Learned estimates of DFT results for materials that may not exist:

We ran ML-r²SCAN on the neutral V_Gd defect in PdGd2Pm (No. 63) (Gd-rich chemical potentials) and found that its E_form is 1.9 eV.

When Cd2SiO5 (No. 44) is calculated with ML-HSE06, on the structure from r2SCAN+U, the optical dielectric constant is 2.9.

We ran ML-HSE06+SOC on a Zn0.3125Cd0.6875Se0.875Te0.125/Al0.625Ga0.375As0.75Sb0.25 heterostructure on a (110) AlP substrate (remark: this method failed a lab check) and found that its conduction band offset (second layer relative to the first layer) is 0.5 eV.

When V3EuKO9 (No. 188) is calculated with ML-r²SCAN, the ΔEf is -2.8 eV atom⁻¹.

When a β-(Al0.75In0.25)2O3/β-Al0.25In0.25Ga1.5O3 heterostructure on a (010) β-AlIn0.25Ga0.75O3 substrate is calculated with an ML model of a dielectric-dependent hybrid+SOC (remark: this method failed a lab check), the conduction band offset (second layer relative to the first layer) is -0.8 eV.

We ran ML-r²SCAN on AgV3Ta3NaO16 (No. 2) and found that its conduction-band effective mass is 2.1 mₑ.

When the O_i defect in RbBiC2O6 (No. 4) is calculated with ML-r2SCAN with HSE06 band edges (remark: further charges may be stable), the ε(0/+) − Ev is 1.0 eV.

When the neutral V_O defect in PtCaO (No. 62) (O-rich chemical potentials) is calculated with ML-r²SCAN, the E_form is 4.2 eV.

We ran ML-r2SCAN+rVV10 on In5RbTe7Se (No. 6) and found that its ΔEf is -0.6 eV atom⁻¹.

When In0.125Ga0.875As0.125Sb0.875/Al0.6875Ga0.3125As on InP(110) is calculated with ML-HSE06+SOC (remark: this method failed a lab check), the conduction band offset (second layer relative to the first layer) is 0.1 eV.

We ran ML-r²SCAN on Gd9Al4Zn4Ge3N3O25 (P21) and found that its estimated band gap is 2.9 eV.

When Al2Mg16Ba7Ge8 (No. 194) is calculated with ML-r²SCAN, the ΔEf is -0.4 eV atom⁻¹.

We ran ML-r2SCAN+rVV10 on SnCa2Sr2O5 (No. 50) and found that its bulk modulus B0 is 84 GPa.

We ran ML-r²SCAN on KBaSiO3(OH) (P21) and found that its shear elastic modulus is 28 GPa.

We ran ML-r2SCAN+rVV10 on Sc2Mn2S5 (No. 4) (remark: without LO-TO splitting) and found that its highest optical phonon frequency at Γ is 354 cm-1.

We ran ML-r²SCAN on Al10Ta6Mg8SbN7O19 (No. 1) and found that its effective mass of holes is 1.3 mₑ.